Surrogate-model predictions

With estimated r2SCAN+rVV10, we obtain for rhombohedral RbTbSe2(10-14) with an orthorhombic SrSn(001) overlayer (remark: this method failed a lab check: work of separation) a work of separation per unit area of 0.54 J/m2.